Learned estimates of DFT results for materials that may not exist (not simulated directly):

Formula	Symmetry	Theory	n
CsMg₂HP₂O₈	Cmce	ML-HSE06	1.569
Li₂N₂	Immm	ML-r²SCAN	2.52
Hf11VCuO26	Pmm2	ML-HSE06	2.24
MnAlTeSe	Cc	ML-r²SCAN	2.57
Ba₃FeLaO₆	R3̄c	ML-r²SCAN	2.12
ZnIrF₆	P3̄1c	ML-HSE06	1.626
Hf₈SN₈O₃	Immm	ML-r²SCAN	2.58
MgBeS₂	Pna2₁	ML-HSE06	2.08
zinc metaphosphate	Amm2	ML-r²SCAN	1.564
HfW2O8	P213	ML-r²SCAN	1.84
Rb₂CaO₂	I4̄2d	ML-r2SCAN, of the electrons alone, at long wavelengths	1.73
HfGa₂SiPt₂S₁₀	Pm	ML-r2SCAN and r2SCAN+rVV10	2.72
FeNbO₂F₄	P2₁/c	ML-r2SCAN+U and HSE06	1.79
Li3TaSe3S	R3m	ML-r2SCAN and r2SCAN+rVV10	1.90
K2Sr2(CO3)3	I213	ML-r²SCAN	1.563
TiFeIrGa	F4̄3m	ML-HSE06	5.13